# Machine-learning estimates for possibly hypothetical materials (not simulated directly)

K2(ClO3)(Cl3) (space group No. 26) / ML-r2SCAN / electronic dielectric permittivity εel (r2SCAN meta-GGA) 2.63
LaOF (space group R-3m) / ML-r2SCAN / electronic dielectric permittivity εel (r2SCAN meta-GGA) 3.44